Output of a DFT surrogate for real and hypothetical materials.

With ML-r²SCAN, we obtain for the (01-12) surface of BaNi3 (space group R-3m) a surface energy of 1.0 J/m2.
With ML-r²SCAN, we obtain for CaPdGa (space group P-62m) a shear modulus of 25 GPa.
Calculations on the AlAs/AlAs0.6875P0.0625Sb0.25 heterojunction, pseudomorphic on InP(001) with ML-HSE06 + SOC (remark: this method failed a lab check) yield an electron barrier from the first layer into the second of 0.1 eV.
With ML-r²SCAN, we obtain for the (120) surface of GaSi3N5 (space group Pm) an ionization potential of 5.7 eV.
With ML-r²SCAN, we obtain for Ti10Si3B12W3 (space group R-3m) a resistivity at 300 K of 23 μΩ cm.
Calculations on Sb on top of AlGaN2(000-1) with ML-r2SCAN with HSE06 band edges (remark: this method failed a lab check) yield an electron barrier of 2.0 eV.
With ML-r2SCAN with HSE06 band edges, we obtain for a potassium-for-strontium substitution in Sr(BF4)2 (space group Pnma) (optimal growth conditions for forming the defect) (remark: further charges may be stable) a formation energy with Fermi level in mid gap of -1.5 eV.
With ML-r²SCAN, we obtain for a neutral vacancy on the nickel sublattice in Co5NiPt6 (space group Immm) (μ_Ni at the Ni-rich limit) a formation energy of 1.3 eV.
Calculations on the GaP0.4375As0.5625/In0.5625Ga0.4375As0.375P0.625 heterojunction, pseudomorphic on GaAs(001) with ML-HSE06 + SOC (remark: this method failed a lab check) yield a hole barrier from the first layer into the second of 0.0 eV.
Calculations on Ba2LaZn2TaO8 (space group P4/mmm) with ML-r2SCAN and HSE06 yield a static dielectric constant of 54.
With ML-r²SCAN, we obtain for Tl7Ag2RhI13Cl (space group P-1) a mean lattice thermal conductivity with one isotope of each element at 300 K by the Boltzmann equation in r2SCAN of 0.24 W/(m K).
With ML-r2SCAN with HSE06's shift, we obtain for a-B2O3–Na2O–SiO2 (27.5 mol% B2O3, 25.2 mol% Na2O, 47.3 mol% SiO2) (remark: a learned potential made the glass; this method failed a lab check) a predicted Tauc gap of 6.4 eV.